## SnO₂–WO₃–Bi₂O₃ glass (76.6 mol% SnO₂, 17 mol% WO₃, 6.4 mol% Bi₂O₃)
ML-r²SCAN+rVV10 results
remark: a learned potential made the glass
mass density (ρ): 6.80 g cm⁻³

## In₂O₃-Ga₂O₃-ZnO glass (molar ratio 39.5:21.8:38.7)
ML-r²SCAN+rVV10 results
remark: a learned potential made the glass
mass density (ρ): 6.21 g cm⁻³

## Ta₂O₅–Y₂O₃ glass (74 mol% Ta₂O₅, 26 mol% Y₂O₃)
ML-r²SCAN+rVV10 results
remark: a learned potential made the glass
mass density (ρ): 7.28 g cm⁻³

## Si₄₇Sb₂₃Te₃₀ glass (at.%)
ML-r²SCAN+rVV10 results
remark: a learned potential made the glass
mass density (ρ): 4.50 g cm⁻³

## Co₅₂W₃B₄₅ glass (at.%)
ML-DFT (r2SCAN) results
remark: a learned potential made the glass
mass density (ρ): 8.12 g cm⁻³

## Y₂O₃-Al₂O₃ glass (molar ratio 93:7)
ML-r²SCAN+rVV10 results
remark: a learned potential made the glass
mass density (ρ): 5.00 g cm⁻³

## non-crystalline W₈₄P₁₆ (at.%)
ML-DFT (r2SCAN) results
remark: a learned potential made the glass
mass density (ρ): 16.65 g cm⁻³

## ZnO–Al₂O₃–WO₃ glass (51.5 mol% ZnO, 17 mol% Al₂O₃, 31.6 mol% WO₃)
ML-r²SCAN+rVV10 results
remark: a learned potential made the glass
mass density (ρ): 5.35 g cm⁻³

## Ta₂O₅–Nb₂O₅–In₂O₃ glass (46 mol% Ta₂O₅, 29 mol% Nb₂O₅, 25 mol% In₂O₃)
ML-r²SCAN+rVV10 results
remark: a learned potential made the glass
mass density (ρ): 6.47 g cm⁻³

## amorphous La60Sc26Al14 oxide
ML-r²SCAN+rVV10 results
remark: a learned potential made the glass
mass density (ρ): 5.43 g cm⁻³

## Ga₂O₃–SiO₂–TiO₂–HfO₂ glass (65.3 mol% Ga₂O₃, 14.9 mol% SiO₂, 11.6 mol% TiO₂, 8.3 mol% HfO₂)
ML-r²SCAN+rVV10 results
remark: a learned potential made the glass
mass density (ρ): 5.10 g cm⁻³

## Ti₄₂Sb₁₆P₁₄Se₂₈ glass (at.%)
ML-r²SCAN+rVV10 results
remark: a learned potential made the glass
mass density (ρ): 4.98 g cm⁻³